compound & space group & theory & remark & result \\
\hline
Ti$_2$TaCu$_6$(20$\bar{2}$1) surface & P6/mmm, hexagonal & ML-r2SCAN meta-GGA & - & γ$_{surf}$ 2.12 J/m² \\
potassium fluoride & Pbcm, orthorhombic & ML-r²SCAN+rVV10 & - & hole effective mass m$_h$* 6.7 m0 \\
CaLaV$_2$O$_6$ & Pm, monoclinic & ML-r²SCAN+U & - & rigidity modulus 93 GPa \\
Nb$_3$Ga in contact with InGaP$_2$(001) & - & ML-r²SCAN with HSE06 band edges & this method failed a lab check & E$_c$ − E$_F$ at the interface 0.77 eV \\